Rough figures, taken from calculations and perturbed at random.

The approximate r²SCAN prediction for the energy relative to the main interface site (in place of Ge, in the interior of Si0.5Ge0.5) of substitutional C on Ge or Si sites at the Si₀.₅Ge₀.₅/Si(001) interface (1.69×10¹⁴ cm⁻²) (remark: the alloy is an ordered stand-in) is 0.2 eV.
The approximate HSE06 functional places the energy relative to the main interface site (as an interstitial, in the interior of Ge) for the GaAs/Ge(110) heterojunction with Br incorporated interstitially at the interface (1.46×10¹⁴ cm⁻²) (remark: another sort of site lies lower) at 0.3 eV.
The short answer is that the approximate r²SCAN energy relative to the main interface site (in place of Ga, in the interior of GaN) for silicon sitting on aluminum or gallium sites where the AlN layer meets the underlying GaN(0001) (2.85×10¹⁴ cm⁻²) is about -0.24 eV.
The approximate r²SCAN number for the energy relative to the main interface site (in place of Ga, in the third atomic layer of GaN) of Mn in place of Al or Ga at the interface of Al0.25Ga0.75N on GaN(0001) (2.85×10¹⁴ per cm²) is about 0.06 eV.
Approximate r²SCAN | Cu as an interstitial at the interface of Al0.25Ga0.75N on GaN(0001) (2.85×10¹⁴ per cm²) | energy relative to the main interface site (as an interstitial, in the interior of GaN) | 0.04 eV
Next is manganese sitting on aluminum or gallium sites where the Al₀.₂₅Ga₀.₇₅As layer meets the underlying GaAs(001) (1.56×10¹⁴ cm⁻²), where approximate r²SCAN puts the energy relative to the main interface site (in place of Ga, in the interior of GaAs) at about -0.01 eV.
Next is the Si₀.₇₅Ge₀.₂₅/Si(110) heterojunction with Cu incorporated interstitially at the interface (1.19×10¹⁴ cm⁻²) (remark: the alloy is an ordered stand-in), where approximate HSE06 puts the energy relative to the main interface site (as an interstitial, in the interior of Si0.75Ge0.25) at 0.11 eV.
At the approximate r²SCAN level, the energy relative to the main interface site (in place of As, in the third atomic layer of GaAs) for Sb in place of As at the interface of AlAs on GaAs(001) (1.56×10¹⁴ per cm²) is about 0.00 eV.
For substitutional Te on Ge or Si sites at the Si₀.₅Ge₀.₅/Si(111) interface (1.95×10¹⁴ cm⁻²) (remark: the alloy is an ordered stand-in), we find the approximate r²SCAN energy relative to the main interface site (in place of Si, in the first atomic layer of Si) to be -0.01 eV.
In the case of substitutional Bi on Ge or Si sites at the Si₀.₅Ge₀.₅/Si(111) interface (1.95×10¹⁴ cm⁻²) (remark: the alloy is an ordered stand-in), the energy relative to the main interface site (in place of Si, in the interior of Si0.5Ge0.5) from approximate r²SCAN is about 0.10 eV.
Applied to Si in place of Ga or In at the interface of In0.25Ga0.75As on GaAs(001) (1.56×10¹⁴ per cm²), approximate r²SCAN gives the energy relative to the main interface site (in place of Ga, in the second atomic layer of In0.25Ga0.75As) as -0.02 eV.
